Learned estimates of DFT results for materials that may not exist (not calculations):

| Crystal | Space group | Functional | Remark | Predicted band gap [eV] |
|---|---|---|---|---|
| ErPtF7 | P2_1/c | ML-r2SCAN+U | 4f levels left out | 3.07 |
| SnSb2 | Pbam | ML-r2SCAN+rVV10 | - | 0.27 |
| C5H4CuO4 | Pc | ML-r2SCAN+rVV10 | - | 1.63 |
| ZrV3Fe9Si2Mo5 | P3 | ML-r²SCAN | - | 0.00 |